LaZn9Al2(001) surface in I4_1/amd
functional: ML-DFT (r2SCAN)
γ_surf: 1.04 J m-2

Sr6GdZn3Si11Ni2 in C2
functional: ML-DFT (r2SCAN)
predicted electronic band gap: 0.00 eV